1. Ca2ZrSnO6 (R3), at 300 K: ML-DFT (r2SCAN) 90% quantile of the κL-weighted phonon frequency distribution 190 cm^-1